ML-r²SCAN gives Ir2NbGe4 (space group C2/m, no. 12) a sunlight absorbed by an opaque piece of 50.0 %. ML-r²SCAN gives MnTi4 (space group I4/m) a sunlight absorbed by an opaque piece of 42.4 %. ML-r²SCAN predicts that Ni2PdZn8 (space group Cmmm) has a sunlight absorbed by an opaque piece of 29.4 %. ML-r²SCAN gives Y2Sc2CPb2 (space group I4/mmm, no. 139) a sunlight absorbed by an opaque piece of 53.3 %.